Surrogate-model predictions

Q: What does ML-estimated HSE06 give for an extra, interstitial beryllium atom next to a F_i interstitial in β-Ga2O3?
A: The binding energy (positive if they attract) (Fermi level at the conduction band's bottom) is 1.19 eV.

Task: estimate the estimated HSE06 result for the first-neighbour pair formed by the Se-on-Si substitution and an extra Cr atom between lattice sites in diamond cubic Si (Fd-3m).
Answer: energy released by the reaction Se_Si(0) + Cr_i(+1) → Se_Si–Cr_i(+1) 0.87 eV

Q: What does ML-estimated HSE06 give for the Mo_Al-Zr_Al pair in theta-Al2O3?
A: The binding energy (positive if they attract) (Fermi level at the conduction band's bottom) is 0.84 eV.

Q: What does surrogate HSE06 give for a complex of the Hf_Ga substitutional defect and substitutional Ca on the Ga site at nearest-neighbour separation in zinc-blende GaAs?
A: The stabilization energy of the pair in Ca_Ga(-1) + Hf_Ga(+1) → Ca_Ga–Hf_Ga(0) is 0.31 eV.

Task: estimate the estimated HSE06 result for a complex of iodine on the phosphorus site and tellurium on the phosphorus site in zinc-blende GaP.
Answer: binding energy of the pair in charge state +1 -0.04 eV

Task: estimate the estimated HSE06 result for a complex of a single O interstitial and Ge occupying one C site at nearest-neighbour separation in cubic diamond (C) (remark: shallow levels aren't counted).
Answer: transition level below conduction band (0/-2) 1.39 eV

Task: estimate the estimated HSE06 result for the P_O-V_O pair in MgO (Fm-3m) (remark: shallow levels aren't counted).
Answer: +2/+1 level, VBM-referenced 2.02 eV

Task: estimate the ML-predicted HSE06 result for the Cl_Se-I_Se complex in 2H-WSe2 (P63/mmc).
Answer: neutral-state association energy 0.18 eV

Task: estimate the ML-predicted HSE06 result for the Ga_O-Ta_Hf pair in HfZrO4 (Pc) (an ordered alloy) (remark: shallow levels aren't counted).
Answer: ε(+6/+4) referenced to the valence band edge 2.01 eV

Task: estimate the ML-HSE06 result for one Y atom in place of a host Ga atom as a nearest neighbour of C occupying one Ga site in alpha-GaN (remark: shallow levels aren't counted).
Answer: ε(+2/+1) measured down from the conduction band edge 2.85 eV

Task: estimate the ML-HSE06 result for the Cu_i-Na_i complex in In0.5Ga0.5As, with In and Ga in alternate (001) planes (the real alloy is mostly random).
Answer: binding energy for E_F pinned at the conduction band's bottom -0.18 eV

Task: estimate the ML-estimated HSE06 result for the N_O-W_Zr pair in zircon, ZrSiO4.
Answer: energy lowering upon pairing, N_O(-1) + W_Zr(-1) → N_O–W_Zr(-2) 0.02 eV

Q: What does surrogate HSE06 give for substitutional S on the C sublattice next to substitutional Sn on the C sublattice in 3C-SiC?
A: The Fermi-level-dependent binding energy at the valence band's top is -1.03 eV.

Task: estimate the ML-r2SCAN result for the Sb_Zn-V_Zn pair in the -1 charge state in zinc-blende ZnTe.
Answer: migration barrier 1.57 eV

Q: What does ML-estimated r2SCAN give for Ga migration by the interstitial mechanism in WS2 (P63/mmc) (bulk 2H, charge +3)?
A: The long-range migration barrier is 1.14 eV.

Q: What does ML-predicted HSE06 give for Zr at a Ti site beside substitutional Ge on the Ti sublattice in anatase (TiO2)?
A: The binding energy associated with Ge_Ti(0) + Zr_Ti(0) → Ge_Ti–Zr_Ti(0) is -0.01 eV.